At the ML-r²SCAN+rVV10 level, amorphous In7C65H28 (2.372 g/cm3) (remark: a learned potential made the glass) shows an E-modulus of 242 GPa. At the ML-r²SCAN+rVV10 level, amorphous (SiO2)0.556(Al2O3)0.111(SrO)0.2(HfO2)0.133 (remark: a learned potential made the glass) shows an E-modulus of 78 GPa.